ML-r²SCAN predicts that Ca3Ni6Pt5 (space group Immm, orthorhombic) has an absorptive part of the interband relative permittivity at 2 eV of 20.2.
ML-r²SCAN predicts that YCo2SiP (space group I4mm, tetragonal) has an absorptive part of the interband relative permittivity at 2 eV of 11.7.
ML-r²SCAN gives HoNi10Si2 (space group P4/nmm, tetragonal) an absorptive part of the interband relative permittivity at 2 eV of 23.1.
ML-r2SCAN+rVV10 predicts that Ce5Sb3Br (space group Cmmm, orthorhombic) has an absorptive part of the interband relative permittivity at 2 eV of 9.4.
ML-r²SCAN gives Dy2Y3CuGe15N12 (space group P6/mmm, hexagonal) an absorptive part of the interband relative permittivity at 2 eV of 5.70.
ML-r²SCAN predicts that SrSiAu2Zn2 (space group P-3m1, trigonal) has an absorptive part of the interband relative permittivity at 2 eV of 18.9.
ML-r²SCAN predicts that Mg3Pt7Si4 (space group C2/m, monoclinic) has an absorptive part of the interband relative permittivity at 2 eV of 18.6.
ML-r²SCAN predicts that Ca2RhSn8 (space group P2/m, monoclinic) has an absorptive part of the interband relative permittivity at 2 eV of 24.0.
ML-r²SCAN gives Pd2W5In (space group Pbam, orthorhombic) an absorptive part of the interband relative permittivity at 2 eV of 29.2.
ML-r²SCAN gives BaIn5Au6 (space group Cmmm) an absorptive part of the interband relative permittivity at 2 eV of 18.9.
ML-r²SCAN predicts that NiPd6Tl (space group P4/mmm, tetragonal) has an absorptive part of the interband relative permittivity at 2 eV of 19.7.
ML-r²SCAN gives Y4O3Zn (space group Imm2, orthorhombic) an absorptive part of the interband relative permittivity at 2 eV of 10.8.